orthorhombic Rb2CoSe2 (rubidium cobalt selenide) [Ibam], (130)-oriented surface by ML-r²SCAN+rVV10 => surface energy σ 0.31 J/m²
Hg15Zn16GaPTe31 [Cm], (110) surface by ML-r²SCAN => surface energy σ 0.21 J/m²